Machine-learning estimates, not calculations

ZrSiO4 (space group I41/amd), Ga on Zr's site next to In on Zr's site
functional: ML-HSE06
pair binding energy for a Fermi level at mid-gap: -0.24 eV

GaSb (space group F-43m), Ru(i) in charge state +2, zinc-blende
functional: surrogate r2SCAN
migration energy: 0.88 eV

diamond cubic Si (space group Fd$\bar{3}$m), pair made of vanadium at an interstitial site and Cr at an interstitial site
functional: ML-estimated HSE06
binding energy (positive if they attract) (Cr_i(+1) + vanadium_i(0) → Cr_i–vanadium_i(+1)): 1.03 eV

4H-SiC (space group P63mc), Al on C's site next to Al on Si's site
functional: estimated HSE06
remark: shallow levels aren't counted
-1/-2 ionization level above the VBM: 2.43 eV

theta-Al2O3 (space group C2/m), S at a site normally held by O immediately neighbouring the Be-on-Al substitution
functional: ML-predicted HSE06
remark: shallow levels aren't counted
+4/+3 ionization level above the VBM: 0.48 eV

tetragonal SnO, carbon replacing an oxygen atom paired with a Na_Sn substitution
functional: ML-estimated HSE06
binding energy (positive if they attract) (Fermi level at mid-gap): 1.1 eV

wurtzite BeO, Mg_Be-Mg_Be pair
functional: ML-estimated HSE06
binding energy evaluated at mid-gap: -0.07 eV

zinc-blende GaAs (space group F-43m), F on As's site next to a vacancy of Ga
functional: ML-HSE06
binding energy for F_As(+2) + v_Ga(-1) → F_As–v_Ga(+1): 2.16 eV

monoclinic ZrO2, complex of Sn substituting for Zr and interstitial O at nearest-neighbour separation
functional: estimated HSE06
complex binding energy for total charge -4: -0.2 eV

zinc-blende ZnS (space group F-43m), nearest-neighbor pair of a Mo_Zn substitution and fluorine in place of one sulfur atom
functional: ML-HSE06
remark: shallow levels aren't counted
thermodynamic charge transition level (+1/0) from the valence band: 2.5 eV

α-quartz SiO2, Ag on Si's site next to S on O's site
functional: ML-predicted HSE06
remark: shallow levels aren't counted
(+3/+2) level measured from the valence band maximum: 0.64 eV

polar orthorhombic HfO2, nearest-neighbor pair of an oxygen atom at an interstitial site and boron at a hafnium site
functional: ML-predicted HSE06
remark: shallow levels aren't counted
transition level above valence band (-1/-3): 2.53 eV

ZnO (space group P63mc), Sc migration by the interstitial mechanism, wurtzite, charge +3
functional: ML-predicted r2SCAN
energy barrier for diffusion (excluding formation): 1.15 eV

Ta (space group Im-3m), Cl_Ta + V_Ta complex, bcc
functional: surrogate r2SCAN
long-range migration barrier: 1.07 eV

rutile (TiO2), Ta_Ti substitutional defect directly beside Se occupying one O site
functional: ML-HSE06
remark: shallow levels aren't counted
+3/+1 ionization level above the VBM: 1.18 eV

beta-Si3N4 (space group P63/m), complex of substitutional Ga on the N sublattice and S in place of one N atom
functional: surrogate HSE06
binding energy for Ga_N(-1) + S_N(+1) → Ga_N–S_N(0): 1.1 eV

wurtzite GaN, C on N's site next to interstitial N
functional: ML-HSE06
remark: shallow levels aren't counted
+4/+3 thermodynamic level below the CBM: 2.87 eV

wurtzite AlN, La_Al substitution beside C at a N site
functional: estimated HSE06
complex binding energy for total charge +5: 1.67 eV

zinc-blende ZnSe, substitutional Si on the Zn site and one Zr atom in place of a host Zn atom on neighbouring sites
functional: ML-estimated HSE06
remark: shallow levels aren't counted
ε(+4/+2) above the valence band maximum: 1.1 eV

C, interstitial Al in the 0 charge state, diamond-cubic
functional: ML-r2SCAN
migration energy: 2.06 eV

h-BN (space group P63/mmc), nearest-neighbor pair of a Cu interstitial and Na at a B site
functional: estimated HSE06
binding energy, neutral complex from neutral partners: 5.62 eV

β-Ga2O3, vanadium hopping between interstitial positions, q=+4
functional: surrogate r2SCAN meta-GGA
migration barrier: 0.94 eV

HfSiO4 (space group I41/amd), Be on Si's site next to Ti on Si's site
functional: surrogate HSE06
remark: shallow levels aren't counted
position of the -2/-3 level above the VBM: 5.6 eV

Hf0.5Zr0.5O2 in hafnia's polar orthorhombic form, with Hf and Zr in alternate (001) planes, titanium replacing a zirconium atom beside substitutional carbon on the zirconium sublattice
functional: surrogate HSE06
binding energy for all-neutral constituents: 0.51 eV